cerium palladium antimonide (CePdSb<sub>2</sub>) in P4/nmm, palladium–antimony anti-site defect pair, charge: 0 | ML-r2SCAN+rVV10 | energy cost of swapping two nearby atoms: 2.0 eV
SeS<sub>3</sub>(10-1) slab in P2<sub>1</sub>/c | ML-r2SCAN meta-GGA | surface energy: 0.1 J m-2
ReSrBaAsO<sub>8</sub> in P-1 | ML-GW (G₀W₀@r2SCAN) | estimated band-gap energy: 5.8 eV
amorphous Fe64Al22B14 oxide | ML-r2SCAN+rVV10 (remark: a learned potential made the glass) | E: 101 GPa